Estimated by a model fitted to DFT

orthorhombic disilicon dinitride oxide (100) with a D019 trititanium aluminide (10-10) overlayer by estimated r2SCAN+rVV10 (remark: this method failed a lab check: work of separation) → work of separation 4.19 J/m²
tantalum carbide (001) (rock salt structure)/calcium(001) interface by estimated r2SCAN+rVV10 (remark: this method has passed no lab check, and failed one on pairs that react) → work of separation 1.52 J/m²
magnesium titanate (0001) (ilmenite structure)/beryllium(0001) interface by estimated r2SCAN+rVV10 (remark: this method failed a lab check: a work of adhesion's change between two substrates) → work of separation 0.59 J/m²
cubic indium phosphide (111)A with a hexagonal rhenium(0001) overlayer by estimated r2SCAN+rVV10 (remark: this method failed a lab check: work of separation) → work of separation 3.26 J/m²
ditungsten carbide (101) (ζ-Fe2N structure)/antimony(0001) interface by estimated r2SCAN+rVV10 (remark: this method has passed no lab check, and failed one on pairs that react) → work of separation 1.76 J/m²
orthorhombic gold(III) oxide (010) with a monoclinic molybdenum dioxide (10-1) overlayer by estimated r2SCAN+rVV10 (remark: this method failed a lab check: work of separation) → work of separation 1.7 J/m²
P63/mmc RhTe(10-10) on Pm-3n W(110) by estimated r2SCAN+rVV10 → work of separation 3.34 J/m²
rhombohedral gallium oxide (01-12) with a monoclinic vanadium pentoxide (001) overlayer by estimated r2SCAN+rVV10 → work of separation 0.23 J/m²
half-Heusler ZrCoBi(100) with a cubic lead sulfide (100) overlayer by estimated r2SCAN+rVV10 → work of separation 1.77 J/m²
tetragonal tungsten disilicide (001) with a tetragonal ditungsten boride (101) overlayer by estimated r2SCAN+rVV10 → work of separation 4.71 J/m²
rhombohedral AgScO2(0001) with an orthorhombic BaAg2(011) overlayer by estimated r2SCAN+rVV10 (remark: this method failed a lab check: work of separation) → work of separation 2.63 J/m²
Pd(001) on Sc2Si2O7(110) (thortveitite structure) by estimated r2SCAN+rVV10 (remark: this method failed a lab check: a work of adhesion's change between two substrates) → work of separation 0.98 J/m²
R-3m Bi(01-12) on Fm-3m Au(100) by estimated r2SCAN+rVV10 → work of separation 1.6 J/m²
Cmcm CaTi2O4(001) on R-3c Ni3C(01-12) by estimated r2SCAN+rVV10 → work of separation 2.26 J/m²
cubic aluminum phosphide (111)A with a body-centered cubic potassium(111) overlayer by estimated r2SCAN+rVV10 (remark: this method failed a lab check: work of separation) → work of separation 0.82 J/m²
orthorhombic lanthanum indate (110) with a cubic SrHg(111) overlayer by estimated r2SCAN+rVV10 (remark: this method failed a lab check: work of separation) → work of separation 1.61 J/m²
rhombohedral strontium nitride bromide (10-14) with an orthorhombic Ti6Ge5(011) overlayer by estimated r2SCAN+rVV10 (remark: this method failed a lab check: work of separation) → work of separation 1.38 J/m²
tetragonal calcium hydride chloride (001) with a cubic lithium sulfide (110) overlayer by estimated r2SCAN+rVV10 → work of separation 0.42 J/m²
tetragonal barium peroxide (001) with a titanium disilicide (111) (Fddd) overlayer by estimated r2SCAN+rVV10 (remark: this method failed a lab check: work of separation) → work of separation 3.19 J/m²
cubic mercuric fluoride (110) with a CsCl-type TiRe(110) overlayer by estimated r2SCAN+rVV10 (remark: this method failed a lab check: work of separation) → work of separation 4.25 J/m²
hexagonal LaGa2(0001) with a tetragonal zirconium monosulfide (001) overlayer by estimated r2SCAN+rVV10 → work of separation 1.56 J/m²
calcium tungstate (001) (scheelite structure)/rhenium(0001) interface by estimated r2SCAN+rVV10 (remark: this method failed a lab check: a work of adhesion's change between two substrates) → work of separation 0.94 J/m²
tetragonal InGaSb2(001) [zincblende (100)] with a body-centered cubic tungsten(100) overlayer by estimated r2SCAN+rVV10 (remark: this method failed a lab check: work of separation) → work of separation 3.16 J/m²
Pbam Bi2Al4O9(010) on R-3m SrCN2(01-12) by estimated r2SCAN+rVV10 → work of separation 0.45 J/m²